Estimates for ideal, clean interfaces

Nb(110) in contact with anti-CdI2-type Nb₂C(011̄1) was studied in ML-estimated r2SCAN+rVV10 (remark: this method has passed no lab check, and failed one on pairs that react), where its reversible work per unit area to separate the interface into two free surfaces equals 4.16 J m⁻².

Within ML-estimated r2SCAN+rVV10, a film of orthorhombic Sc₂Te₃(001) on orthorhombic Sb₂Se₃(100) is found to have a work per unit area to separate the interface into two free surfaces of 0.37 J m⁻².

a film of fcc Rh(110) on cubic Nb₃Sn(111) was studied in ML-estimated r2SCAN+rVV10, where its work per unit area to separate the interface into two free surfaces equals 5.65 J m⁻².

a film of rhombohedral BiI₃(011̄2) on cubic GeTe(111) was studied in ML-estimated r2SCAN+rVV10, where its work per unit area to separate the interface into two free surfaces equals 0.45 J m⁻².

Within ML-estimated r2SCAN+rVV10, Zr(0001) in contact with C40-type VSi₂(0001) (remark: this method has passed no lab check, and failed one on pairs that react) is found to have a reversible work per unit area to separate the interface into two free surfaces of 4.04 J m⁻².

a film of cubic LaH₂(111) on orthorhombic BaZnF₄(010) was studied in ML-estimated r2SCAN+rVV10 (remark: this method failed a lab check: work of separation), where its work per unit area to separate the interface into two free surfaces equals 0.63 J m⁻².

Within ML-estimated r2SCAN+rVV10, Cr(110) in contact with GeO₂(100) (rutile type) (remark: this method failed a lab check: a work of adhesion's change between two substrates) is found to have a reversible work per unit area to separate the interface into two free surfaces of 3.62 J m⁻².

a film of body-centered tetragonal In(101) on cubic LaMg(110) was studied in ML-estimated r2SCAN+rVV10, where its work per unit area to separate the interface into two free surfaces equals 1.76 J m⁻².

Within ML-estimated r2SCAN+rVV10, a film of orthorhombic Sr₂SnS₄(100) on monoclinic Cu₂GeS₃(010) is found to have a work per unit area to separate the interface into two free surfaces of 0.72 J m⁻².

I41md TaP(101) on P63/mcm Hf5Si3(10-11) was studied in ML-estimated r2SCAN+rVV10, where its work per unit area to separate the interface into two free surfaces equals 3.23 J m⁻².

Ce(111) in contact with ZrO₂(001) (baddeleyite type) was studied in ML-estimated r2SCAN+rVV10 (remark: this method failed a lab check: a work of adhesion's change between two substrates), where its reversible work per unit area to separate the interface into two free surfaces equals 2.1 J m⁻².

a film of cubic Ir(100) on rhombohedral Bi(0001) was studied in ML-estimated r2SCAN+rVV10, where its work per unit area to separate the interface into two free surfaces equals 2.8 J m⁻².